Machine-learning estimates, not calculations

When the Mg–Be complex (Mg(Hf)–Be(Hf)) in monoclinic hafnium(IV) oxide in No. 14 is calculated with surrogate HSE (remark: shallow levels aren't counted), the transition level ε(-2/-4) measured from the VBM is 2.2 eV.